formula  space group  system  method  ΔE_f [eV]
Al3GaAs4  P-43m  neutral As vacancy, arsenic chemical potential at its upper limit  ML-DFT (r2SCAN)  4.44
Nb4NdRbO12  C2/c  neutral O vacancy, oxygen chemical potential at its upper limit  ML-DFT (r2SCAN)  5.31
NiCa2TeO6  P21/c  neutral Ni vacancy, nickel chemical potential at its upper limit  ML-DFT (r2SCAN)  4.95
GaTm7N8  Cm  neutral Tm vacancy, Tm-rich  ML-DFT (r2SCAN)  9.08
Ti3LiNaO7  Fmmm  neutral O vacancy, oxygen chemical potential at its upper limit  ML-DFT (r2SCAN)  5.34
Y2TiZn5InPt2  P-4m2  neutral Ti vacancy, Ti-rich  ML-DFT (r2SCAN)  1.17
Mo2Bi28VO48  P21/c  neutral O vacancy, oxygen chemical potential at its upper limit  ML-r2SCAN+U  2.83
BaO  Fm-3m  neutral Ba vacancy, barium chemical potential at its upper limit  ML-DFT (r2SCAN)  6.93
Hf3AlO2  P63/mmc  neutral O vacancy, oxygen chemical potential at its upper limit  ML-DFT (r2SCAN)  5.26
BiNiY  F-43m  neutral Bi vacancy, bismuth chemical potential at its upper limit  ML-r2SCAN+rVV10  4.61
Ir2MgO6  P-31m  neutral O vacancy, oxygen chemical potential at its upper limit  ML-DFT (r2SCAN)  2.84
Au5Ag12Cu  C2/m  neutral Cu vacancy, copper chemical potential at its upper limit  ML-DFT (r2SCAN)  0.47
Ag4TeO5  C2/c  neutral Ag vacancy, silver chemical potential at its upper limit  ML-DFT (r2SCAN)  0.72
Ca23Mg4Ir7  P63mc  neutral Ir vacancy, Ir-rich  ML-DFT (r2SCAN)  1.05
Zr3NbN2  P21/m  neutral N vacancy, N-rich  ML-DFT (r2SCAN)  4.00
C14H17N3O2  P-1  neutral C vacancy, C-rich  ML-DFT (r2SCAN)  0.23